Machine-learning estimates for possibly hypothetical materials.

Q: What does ML-HSE06 with spin–orbit coupling give for Al0.125Ga0.875As0.5625Sb0.4375/InP on InP(001) (remark: this method failed a lab check)?
A: The valence band offset ΔEv (positive if lower in InP) is 0.7 eV.

Q: What does ML-HSE06 with spin–orbit coupling give for the Si₁₋ₓGeₓ (x = 0.625)–Si₁₋ₓGeₓ (x = 0.5) heterointerface, pseudomorphic on Ge(110) (remark: this method failed a lab check)?
A: The valence band offset ΔEv (positive if lower in Si₀.₅Ge₀.₅) is 0.1 eV.

Q: What does ML-HSE06 with spin–orbit coupling give for the Si₁₋ₓGeₓ (x = 0.59375)–Si₁₋ₓGeₓ (x = 0.8125) heterointerface, pseudomorphic on Ge(001) (remark: this method failed a lab check)?
A: The valence band offset ΔEv (positive if lower in Si₀.₁₈₇₅Ge₀.₈₁₂₅) is -0.1 eV.

Q: What does ML-HSE06 with spin–orbit coupling give for the In₀.₅Al₀.₁₈₇₅Ga₀.₃₁₂₅As₀.₃₇₅P₀.₆₂₅–InₓGa₁₋ₓSb (x = 0.125) heterointerface, pseudomorphic on InP(001) (remark: this method failed a lab check)?
A: The valence band offset ΔEv (positive if lower in In₀.₁₂₅Ga₀.₈₇₅Sb) is -1.1 eV.

Q: What does ML-HSE06 with spin–orbit coupling give for the In₀.₀₆₂₅Al₀.₁₂₅Ga₀.₈₁₂₅As–ZnₓMg₁₋ₓSe (x = 0.8125) heterointerface, pseudomorphic on GaAs(001) (remark: this method failed a lab check)?
A: The valence band offset ΔEv (positive if lower in Zn₀.₈₁₂₅Mg₀.₁₈₇₅Se) is 1.0 eV.

Q: What does ML-HSE06 with spin–orbit coupling give for the In₀.₂₅Ga₀.₇₅As₀.₃₇₅P₀.₆₂₅–GaAs heterointerface, pseudomorphic on GaP(001) (remark: this method failed a lab check)?
A: The valence band offset ΔEv (positive if lower in GaAs) is -0.3 eV.

Q: What does ML-HSE06 with spin–orbit coupling give for the InₓGa₁₋ₓAs (x = 0.3125)–In₀.₀₆₂₅Al₀.₆₂₅Ga₀.₃₁₂₅As₀.₈₁₂₅Sb₀.₁₈₇₅ heterointerface, pseudomorphic on GaSb(001) (remark: this method failed a lab check)?
A: The valence band offset ΔEv (positive if lower in In₀.₀₆₂₅Al₀.₆₂₅Ga₀.₃₁₂₅As₀.₈₁₂₅Sb₀.₁₈₇₅) is 0.1 eV.

Task: estimate the ML-HSE06 with spin–orbit coupling result for the In₀.₃₁₂₅Al₀.₆₈₇₅As₀.₂₅P₀.₇₅–Si heterointerface, pseudomorphic on GaAs(001) (remark: this method failed a lab check).
Answer: valence band offset ΔEv (positive if lower in Si) -0.5 eV

Q: What does ML-HSE06 with spin–orbit coupling give for the AlP–AlₓGa₁₋ₓAs (x = 0.9375) heterointerface, pseudomorphic on GaAs(001) (remark: this method failed a lab check)?
A: The valence band offset ΔEv (positive if lower in Al₀.₉₃₇₅Ga₀.₀₆₂₅As) is -0.4 eV.

Task: estimate the ML-HSE06 with spin–orbit coupling result for GaSb/Hg0.125Mg0.875S on InP(001) (remark: this method failed a lab check).
Answer: valence band offset ΔEv (positive if lower in Hg₀.₁₂₅Mg₀.₈₇₅S) 2.5 eV

Task: estimate the ML-HSE06 with spin–orbit coupling result for the In₀.₁₈₇₅Ga₀.₈₁₂₅As₀.₂₅Sb₀.₇₅–AlAs₁₋ₓSbₓ (x = 0.625) heterointerface, pseudomorphic on InAs(001) (remark: this method failed a lab check).
Answer: valence band offset ΔEv (positive if lower in AlAs₀.₃₇₅Sb₀.₆₂₅) 0.5 eV

Task: estimate the ML-HSE06 with spin–orbit coupling result for In0.5625Ga0.4375As0.1875P0.75Sb0.0625/ZnSe on Zn0.5Mg0.5Se(110) (remark: this method failed a lab check).
Answer: valence band offset ΔEv (positive if lower in ZnSe) 0.7 eV